Values estimated by a neural network for known or invented materials (not first-principles results).

Co3Ge2Nb2 (space group R3m, no. 160), (11-20) face
functional: an ML model of the study of adsorption in HSE06 (starting from r2SCAN+rVV10's structures)
Ead of S using HSE06: -2.99 eV

As2La2Rh5 (space group P4/mmm, no. 123), (201) face
functional: ML-r2SCAN
S adsorption energy (r2SCAN): -2.58 eV

GaIr6U (space group C2/m, no. 12), (100) face
functional: ML-RPBE
RPBE adsorption energy of OH: -0.09 eV

Nb2Te3 (space group P-31c, no. 163), (2-1-12) face
functional: ML-RPBE
energy of carbon adsorption with the revised Perdew–Burke–Ernzerhof (RPBE) functional: 3.40 eV

TbV6Te8 (space group R-3), (0001) surface
functional: ML-RPBE
energy of hydrogen adsorption with the revised Perdew–Burke–Ernzerhof (RPBE) functional: -0.20 eV

La2TiNi2 (space group C2/m), (010) surface
functional: ML-r2SCAN
r2SCAN-calculated adsorption energy E_ads for NH2: -1.67 eV

Fe5Zn (space group P-62m, no. 189), (0001) face
functional: ML-r2SCAN
H adsorption energy (r2SCAN): -0.76 eV

B14NiY4 (space group P4/mnc, no. 128), (102) face
functional: ML-r2SCAN
H adsorption energy (r2SCAN): -1.17 eV

Ag4Au3Pd (space group C2/m, no. 12), (100) face
functional: an ML model of the study of adsorption in HSE06 (starting from r2SCAN+rVV10's structures)
E_ads of CO (HSE06): -0.72 eV

Co3Ir4Mn2Rh3 (space group Cc, no. 9), (001) face
functional: ML-BEEF-vdW, on RPBE's structures
OH adsorption energy (BEEF-vdW): 0.01 eV

CN2Zn5 (space group C222, no. 21), (111) face
functional: an ML model of the study of adsorption in HSE06 (starting from r2SCAN's structures)
Ead of O using HSE06: 0.63 eV

Ac2BiO2 (space group I4/mmm, no. 139), (110) face
functional: an ML model of the study of adsorption in HSE06+D4 (starting from r2SCAN's structures)
ΔE_ads of H (HSE06-D4): -0.23 eV